The point defect O_As in strontium zinc arsenide Sr2Zn2As3 (space group #12) (in the growth environment that most promotes this defect) was studied in ML-r²SCAN with HSE06 band edges (remark: further charges may be stable), where its formation energy (E_F = E_g/2) equals 2.00 eV.
Within ML-r²SCAN with HSE06 band edges, N on O's site in Ca5Ta4O15 (space group P-3m1) (in the growth that favours it most) (remark: further charges may be stable) is found to have a formation energy (E_F = E_g/2) of 1.39 eV.